Surrogate-model predictions

θ-Al2O3, diffusing Zr interstitials [0]
functional: ML-r2SCAN
migration enthalpy: 0.92 eV

HfO2 in P21/c, interstitial W diffusion, monoclinic, charge 0
functional: surrogate r2SCAN
kinetic barrier to long-range diffusion: 3.02 eV

ZnTe in F-43m, mobile interstitial Au in charge state +1, zinc-blende
functional: estimated r2SCAN
migration enthalpy: 0.38 eV

Si2N2O in Cmc21, Sn interstitial in charge state +2, orthorhombic
functional: ML-estimated r2SCAN
migration barrier: 1.09 eV

LiTaO3, Sr on interstitial sites, q = +2, rhombohedral
functional: ML-r2SCAN
energy barrier for diffusion (excluding formation): 1.82 eV

ZrO2 in P21/c, migration of interstitial Co, monoclinic, charge +3
functional: estimated r2SCAN
migration enthalpy: 3.26 eV

TiC, Mg_C bound to a nearest-neighbour C vacancy, rock-salt
functional: ML-r2SCAN
diffusion barrier: 4.98 eV

Y2O3, +1 state of interstitial Mn, bixbyite
functional: ML-r2SCAN
migration enthalpy: 0.84 eV

Ga2O3, +2 state of Co in interstitial configuration, β-phase
functional: ML-predicted HSE06
energy barrier for diffusion (excluding formation): 0.42 eV

hcp Ti, C_Ti–V_Ti complex
functional: ML-estimated r2SCAN
rate-limiting migration barrier: 1.44 eV

ZnSe, interstitial P, q = +1, zinc-blende
functional: ML-estimated r2SCAN
migration enthalpy: 0.77 eV

rutile TiO2, interstitially diffusing Ni carrying total charge 0
functional: surrogate r2SCAN
migration energy: 0.66 eV

SiC in F-43m, Mn migration by the vacancy mechanism, 3C, on C's site, paired with a vacancy of C, charge -2
functional: ML-r2SCAN
energy barrier for diffusion (excluding formation): 4.45 eV

GaSb, Br on interstitial sites, q = +1, zinc-blende
functional: surrogate HSE06
kinetic barrier to long-range diffusion: 1.11 eV

α-quartz SiO2, mobile interstitial Be in charge state 0
functional: ML-estimated r2SCAN
activation energy for migration: 1.08 eV

rutile GeO2, C_i in the +2 charge state
functional: ML-estimated r2SCAN
migration energy: 1.54 eV